Estimated by a model fitted to DFT

Within surrogate r2SCAN+rVV10, tetragonal Mo2B(211) on a trigonal HfS2(0001) substrate (remark: this method failed a lab check: work of separation) is found to have a work of separation of 1.23 J/m².
Fd-3m LaRu2(110) on Pnnm NiSb2(010) was studied in surrogate r2SCAN+rVV10, where its work of separation equals 2.77 J/m².
Within surrogate r2SCAN+rVV10, monoclinic Pt3Si(110) on a cubic LaSb(100) substrate is found to have a work of separation of 2.19 J/m².
Within surrogate r2SCAN+rVV10, cubic TaIr3(111) on a cubic Cs2GeF6(111) substrate (remark: this method failed a lab check: work of separation) is found to have a work of separation of 0.36 J/m².
hexagonal Dy(0001) on a rhombohedral KTbS2(10-14) substrate was studied in surrogate r2SCAN+rVV10 (remark: this method failed a lab check: work of separation), where its work of separation equals 1.44 J/m².
Within surrogate r2SCAN+rVV10, P63/mmc C(0001) on R-3 MgPSe3(0001) (remark: this method failed a lab check: work of separation) is found to have a work of separation of 0.3 J/m².
I-42d CuGaTe2(110) on P4/nmm Ba2OTe(001) was studied in surrogate r2SCAN+rVV10, where its work of separation equals 0.34 J/m².
Within surrogate r2SCAN+rVV10, tetragonal CoPt(001) on a cubic YSe(100) substrate is found to have a work of separation of 2.34 J/m².
Ag(111) deposited on fluorite-structured SrF2(110) was studied in surrogate r2SCAN+rVV10 (remark: this method failed a lab check: a work of adhesion's change between two substrates), where its work of separation equals 0.4 J/m².
tetragonal Y2BiO2(001) on an orthorhombic SrSnO3(010) substrate was studied in surrogate r2SCAN+rVV10 (remark: this method failed a lab check: work of separation), where its work of separation equals 3.29 J/m².
Within surrogate r2SCAN+rVV10, face-centered cubic Rh(100) on a tetragonal MnF2(110) substrate (remark: this method failed a lab check: work of separation) is found to have a work of separation of 0.83 J/m².
Within surrogate r2SCAN+rVV10, P63/mmc Os(10-11) on Pm-3m LiTl(110) is found to have a work of separation of 2.99 J/m².
Within surrogate r2SCAN+rVV10, B2 NdHg(100) on a cubic FeS2(100) substrate (remark: this method failed a lab check: work of separation) is found to have a work of separation of 3.71 J/m².
Within surrogate r2SCAN+rVV10, tetragonal TaP(001) on a cubic perovskite KMgH3(110) substrate (remark: this method failed a lab check: work of separation) is found to have a work of separation of 2.52 J/m².
Within surrogate r2SCAN+rVV10, hexagonal CrSi2(10-10) on a cubic KCl(110) substrate is found to have a work of separation of 1.05 J/m².
Within surrogate r2SCAN+rVV10, face-centered cubic Pt(110) on an orthorhombic CaSnO3(001) substrate (remark: this method failed a lab check: work of separation) is found to have a work of separation of 2.25 J/m².